# Predictions of a model fitted to DFT for possibly hypothetical materials (not first-principles results)

MgSe [P2_1/m, no. 11], 300 K
functional: ML-r2SCAN+rVV10
κ_L (isotopically pure): 4.8 W m⁻¹ K⁻¹